amorphous silicon phosphorus oxynitride (P/(Si+P) = 0.23, N/(N+O) = 0.41) / ML-r2SCAN+rVV10 (remark: a learned potential made the glass) / formation energy: -1.96 eV/atom